Estimated by a model fitted to DFT

When fluorite-type NiSi₂ (111)/cubic TlBr (100) is calculated with estimated r²SCAN+rVV10 (remark: this method failed a lab check: work of separation), the separation work is 0.4 J/m².